film of Bi(0001) on ThH2-structured Pt2Si(112) by ML-r2SCAN+rVV10 (remark: this method failed a lab check) => work of separation 1.2 J/m²
amorphous Fe77N23 at 2.564 g/cm³ by ML-r2SCAN+rVV10 (remark: a learned potential made the glass) => formation energy 0.2 eV/atom
Pmc21 AlGaN2(110) [wurtzite (10-10)] on I4/mcm SrS2(100), fit 2 by ML-r2SCAN+rVV10 with HSE06 band edges => valence offset (film less substrate) -1.9 eV
InSbSe4 (P2/m) by ML-HSE06 => estimated band gap 0.0 eV
amorphous K74Al26 oxide by ML-r2SCAN+rVV10 (remark: a learned potential made the glass) => density 2.9 g/cm³
S in Co at 650 K by ML-r2SCAN => free energy of segregation to grain boundaries -1.0 eV
orthorhombic YHf15N8 (#44) by ML-r2SCAN => shear modulus 105 GPa
amorphous In2O3/SnO2-doped MgO (12.4 mol% In2O3 and 11.2 mol% SnO2) by ML-r2SCAN+rVV10 (remark: a learned potential made the glass) => formation energy -2.4 eV/atom
Zr3In2Os2CO11 (Fd-3m) by ML-r2SCAN => bulk modulus 224 GPa
RbSO4F (P-1) by ML-r2SCAN => static permittivity 4.8
cubic Ba2TaNiO6 (#225) by ML-r2SCAN => energy of formation -2.7 eV/atom
Al2Se3 (Cc), In on Al's site by ML-HSE06 (remark: further charges may be stable) => transition level above valence band (+1/0) 0.0 eV
orthorhombic magnesium tantalate (#60) by ML-r2SCAN => static permittivity 19
Nb3Sn/Ge(111) by ML-r2SCAN => interface energy 0.4 J/m²
HgZn2In4Se9 (C2) by ML-HSE06 => estimated band gap 1.6 eV
orthorhombic Hf2Ti2V2CoTc2Ru3 (#65) by ML-r2SCAN => plasma frequency 3.6 eV